## ZnTe(001) covered by RhSb
ML-r2SCAN with HSE06 band edges results
remark: this method failed a lab check
electron barrier: 1.43 eV